Machine-learning estimates, not calculations

Im-3m Ta(100) on I4/mcm TiSb2(101) was studied in ML-r2SCAN+rVV10, where its work of interfacial separation equals 3.28 J/m2.

the orthorhombic YGe (001)/hexagonal Os (101̄0) interface was studied in ML-r2SCAN+rVV10, where its work of interfacial separation equals 3.47 J/m2.